At the ML-r2SCAN with HSE06 band edges level, Al_Zn in ordered ZnSn₀.₅Si₀.₅P₂ [I4̄] (growth conditions giving the lowest defect formation energy) (remark: further charges may be stable) shows a ΔE_f(q = +1) with the Fermi energy at the VBM of -0.80 eV.
According to ML-r2SCAN with HSE06 band edges, Nb_Hf in ordered Hf₀.₇₅Ti₀.₂₅O₂ [P1̄] (growth conditions giving the lowest defect formation energy) (remark: further charges may be stable) has a ΔE_f(q = +1) with the Fermi energy at the VBM of -2.56 eV.
According to ML-r2SCAN with HSE06 band edges, Cr_Al in AlN [P6₃mc] (growth conditions giving the lowest defect formation energy) (remark: further charges may be stable) has a ΔE_f(q = +1) with the Fermi energy at the VBM of -1.04 eV.
According to ML-r2SCAN with HSE06 band edges, Hᵢ in ordered CaGe₀.₅Si₀.₅N₂ [I4̄] (growth conditions giving the lowest defect formation energy) (remark: further charges may be stable) has a ΔE_f(q = +1) with the Fermi energy at the VBM of -0.87 eV.
At the ML-r2SCAN with HSE06 band edges level, N_O in CaMgO₇P₂ [P1̄] (growth conditions giving the lowest defect formation energy) (remark: further charges may be stable) shows a ΔE_f(q = +1) with the Fermi energy at the VBM of 1.46 eV.
At the ML-r2SCAN+rVV10 with HSE06 band edges level, F_Te in CdCu₂GeSTe₃ [Cm] (growth conditions giving the lowest defect formation energy) (remark: further charges may be stable) shows a ΔE_f(q = +1) with the Fermi energy at the VBM of 1.09 eV.
At the ML-r2SCAN with HSE06 band edges level, C_P in CdP₂ [Pna2₁] (growth conditions giving the lowest defect formation energy) (remark: further charges may be stable) shows a ΔE_f(q = +1) with the Fermi energy at the VBM of 2.45 eV.
According to ML-r2SCAN+rVV10 with HSE06 band edges, F_S in AgNbRb₂S₄ [Fddd] (growth conditions giving the lowest defect formation energy) (remark: further charges may be stable) has a ΔE_f(q = +1) with the Fermi energy at the VBM of 0.19 eV.
According to ML-r2SCAN+rVV10 with HSE06 band edges, Zn vacancy in MgZnTe2 [Cm] (in the growth that favours it most) (remark: further charges may be stable) has a ΔE_f(q = +1) with the Fermi energy at the VBM of 2.13 eV.
According to ML-r2SCAN with HSE06 band edges, Rb_Np in NpO₁₀PRb₅Sb [Cc] (growth conditions giving the lowest defect formation energy) (remark: further charges may be stable) has a ΔE_f(q = +1) with the Fermi energy at the VBM of 3.62 eV.
According to ML-r2SCAN with HSE06 band edges, Va_La in Cr₄FLa₃O₁₆ [P1̄] (growth conditions giving the lowest defect formation energy) (remark: further charges may be stable) has a ΔE_f(q = +1) with the Fermi energy at the VBM of 3.93 eV.
According to ML-r2SCAN with HSE06 band edges, Te_Sb in DyLi₃Sb₂ [P3̄m1] (growth conditions giving the lowest defect formation energy) (remark: further charges may be stable) has a ΔE_f(q = +1) with the Fermi energy at the VBM of 0.21 eV.